Surrogate-model predictions

I4/mcm Co2B(101) on I4/mcm Ta2Si(211)
functional: ML-r²SCAN+rVV10
work of separation W_sep: 4.7 J/m^2

Fm-3m Ag(100)/I41/amd Sn(100) interface
functional: ML-r²SCAN+rVV10
work of separation W_sep: 1.6 J/m^2

I-42d CuPN2(101) on P4/nmm CaHI(001)
functional: ML-r²SCAN+rVV10
work of separation W_sep: 0.4 J/m^2

Cu(001) bonded to HfC(110) (rock salt structure)
functional: ML-r²SCAN+rVV10
remark: this method has passed no lab check, and failed one on pairs that react
work of separation W_sep: 3.6 J/m^2

Fm-3m HfN(100)/F-43m ScPdSb(100) interface
functional: ML-r²SCAN+rVV10
remark: this method failed a lab check: work of separation
work of separation W_sep: 1.9 J/m^2

I41/amd GdVO4(110)/Pna21 MgSiN2(100) interface
functional: ML-r²SCAN+rVV10
work of separation W_sep: 1.5 J/m^2

I4/mmm Ba2HfS4(001)/P43212 Y2Ge2O7(001) interface
functional: ML-r²SCAN+rVV10
work of separation W_sep: 0.8 J/m^2

Pm-3m ScAl3(110)/R32 Ni3Se2(11-20) interface
functional: ML-r²SCAN+rVV10
work of separation W_sep: 3.6 J/m^2

Pm-3m SrHg(100)/Pm-3m Ti3InN(100) interface
functional: ML-r²SCAN+rVV10
work of separation W_sep: 1.7 J/m^2

Cmc21 Zn2PN3(100) on P63/mmc MoS2(0001)
functional: ML-r²SCAN+rVV10
work of separation W_sep: 0.4 J/m^2

Fm-3m PtSn2(110)/P-62m Pt2Ge(11-21) interface
functional: ML-r²SCAN+rVV10
work of separation W_sep: 2 J/m^2

P42/mnm MoO2(100) on Pmmn Ag3Sn(001)
functional: ML-r²SCAN+rVV10
work of separation W_sep: 0.8 J/m^2

Fm-3m CoSi2(111) on Fm-3m Cs2PbCl6(111)
functional: ML-r²SCAN+rVV10
remark: this method failed a lab check: work of separation
work of separation W_sep: 1.1 J/m^2

P63/mmc Cr2AlC(0001)/P4132 Ta3Al2C(100) interface
functional: ML-r²SCAN+rVV10
work of separation W_sep: 4.9 J/m^2

P63/mmc Zr(0001)/Fddd TiSi2(111) interface
functional: ML-r²SCAN+rVV10
work of separation W_sep: 3.5 J/m^2

I-43m Pd16S7(110)/Pm-3m YAg(110) interface
functional: ML-r²SCAN+rVV10
work of separation W_sep: 3.5 J/m^2

I4/mmm Pt2Si(100)/P4/mmm TaRu(110) interface
functional: ML-r²SCAN+rVV10
work of separation W_sep: 4.2 J/m^2

Fm-3m TaN(100) on P3m1 CuScS2(11-20)
functional: ML-r²SCAN+rVV10
remark: this method failed a lab check: work of separation
work of separation W_sep: 1.6 J/m^2

Fm-3m PtIn2(110)/Pm-3m TbHg(111) interface
functional: ML-r²SCAN+rVV10
work of separation W_sep: 2.2 J/m^2

Cmcm HfSi2(010)/Fd-3m ZnGa2O4(100) interface
functional: ML-r²SCAN+rVV10
remark: this method failed a lab check: work of separation
work of separation W_sep: 2.8 J/m^2

Cmcm ScGe(111)/Fd-3m Si(100) interface
functional: ML-r²SCAN+rVV10
remark: this method failed a lab check: work of separation
work of separation W_sep: 1.7 J/m^2

Fm-3m La(110) on F-43m LiZnN(100)
functional: ML-r²SCAN+rVV10
remark: this method failed a lab check: work of separation
work of separation W_sep: 2.6 J/m^2

P4/mmm CoPt(001)/Pbcn Mo2C(111) interface
functional: ML-r²SCAN+rVV10
work of separation W_sep: 4.4 J/m^2

Pm-3m LaPb3(110)/Pnma Ni2Ge(100) interface
functional: ML-r²SCAN+rVV10
work of separation W_sep: 2 J/m^2